BeAlB<sub>4</sub> (Cmcm) by ML-r2SCAN => bulk modulus under hydrostatic loading 183 GPa
MgGaAlS<sub>4</sub> (P1) by ML-r2SCAN => bulk modulus under hydrostatic loading 40 GPa
Co2HfSnO6 (Pba2) by ML-r²SCAN+U => bulk modulus under hydrostatic loading 176 GPa
Co<sub>2</sub>Ta<sub>5</sub>O<sub>14</sub> (P4<sub>2</sub>/mnm) by ML-r2SCAN => bulk modulus under hydrostatic loading 213 GPa
Fe<sub>4</sub>MnIn<sub>4</sub> (I4/mmm) by ML-r2SCAN => bulk modulus under hydrostatic loading 90 GPa
Y<sub>3</sub>Pt<sub>2</sub>Te (Cmmm) by ML-r2SCAN => bulk modulus under hydrostatic loading 83 GPa
Zn3SeS2 (Imm2) by ML-r2SCAN => bulk modulus under hydrostatic loading 73 GPa
La<sub>18</sub>Ho<sub>12</sub>Ni<sub>5</sub>Pt<sub>25</sub> (I4/m) by ML-r2SCAN => bulk modulus under hydrostatic loading 89 GPa
CaAl<sub>3</sub>Ag<sub>2</sub>F<sub>14</sub> (Imma) by ML-r2SCAN => bulk modulus under hydrostatic loading 82 GPa
Y4SiS3 (I4/mmm) by ML-r²SCAN+rVV10 => bulk modulus under hydrostatic loading 90 GPa
Ca<sub>4</sub>LaTe<sub>5</sub> (I4/mmm) by ML-r²SCAN+rVV10 => bulk modulus under hydrostatic loading 45 GPa
CrMn<sub>4</sub> (I4/m) by ML-r2SCAN => bulk modulus under hydrostatic loading 74 GPa
La<sub>3</sub>Te<sub>4</sub>Pd<sub>2</sub> (C2/m) by ML-r2SCAN => bulk modulus under hydrostatic loading 52 GPa
Ba<sub>2</sub>Mg<sub>15</sub>Al<sub>2</sub> (R-3m) by ML-r2SCAN => bulk modulus under hydrostatic loading 35 GPa
Ni<sub>3</sub>Fe(VO<sub>4</sub>)<sub>4</sub> (R-3) by ML-r²SCAN+U => bulk modulus under hydrostatic loading 80 GPa
CrIn8P2PtO15 (Fm-3m) by ML-r2SCAN => bulk modulus under hydrostatic loading 157 GPa
GdCo<sub>3</sub>Si<sub>2</sub> (P6/mmm) by ML-r2SCAN => bulk modulus under hydrostatic loading 178 GPa
CoNi<sub>2</sub>Se<sub>6</sub> (C2/m) by ML-r2SCAN => bulk modulus under hydrostatic loading 47 GPa
Mn<sub>2</sub>SiTe<sub>2</sub> (P6<sub>3</sub>/mmc) by ML-r²SCAN+rVV10 => bulk modulus under hydrostatic loading 26 GPa
CdO<sub>3</sub> (R-3m) by ML-r2SCAN => bulk modulus under hydrostatic loading 66 GPa
Mg2MnCaTe4 (Pmn21) by ML-r2SCAN => bulk modulus under hydrostatic loading 34 GPa
Tl<sub>6</sub>Cu<sub>3</sub>NiPtF<sub>18</sub> (P4<sub>2</sub>nm) by ML-r2SCAN => bulk modulus under hydrostatic loading 52 GPa
NbIn4Fe (P4/mmm) by ML-r2SCAN => bulk modulus under hydrostatic loading 79 GPa
Ba2Sr3Mn3Cu2O14 (P4/nmm) by ML-r²SCAN+U => bulk modulus under hydrostatic loading 140 GPa
Y<sub>2</sub>Pt<sub>3</sub>AuGa<sub>4</sub> (P-4m2) by ML-r2SCAN => bulk modulus under hydrostatic loading 134 GPa
Ca<sub>2</sub>Zn<sub>3</sub>InPd<sub>10</sub> (I4/mmm) by ML-r2SCAN => bulk modulus under hydrostatic loading 122 GPa
AgRuO<sub>3</sub> (R-3) by ML-r2SCAN => bulk modulus under hydrostatic loading 100 GPa
Cd<sub>2</sub>In<sub>3</sub>HgSb<sub>3</sub>Se<sub>3</sub> (P-1) by ML-r²SCAN+rVV10 => bulk modulus under hydrostatic loading 39 GPa
BaSrTaN<sub>3</sub> (I-4) by ML-r2SCAN => bulk modulus under hydrostatic loading 75 GPa
CaSc<sub>16</sub>Zn<sub>8</sub>Ag<sub>4</sub>Ir<sub>3</sub> (P4mm) by ML-r2SCAN => bulk modulus under hydrostatic loading 86 GPa
Ag<sub>2</sub>HfF<sub>6</sub> (P4<sub>2</sub>/mnm) by ML-r2SCAN => bulk modulus under hydrostatic loading 47 GPa
Cu<sub>2</sub>VO<sub>3</sub>(PO<sub>4</sub>) (Fdd2) by ML-r²SCAN+U => bulk modulus under hydrostatic loading 86 GPa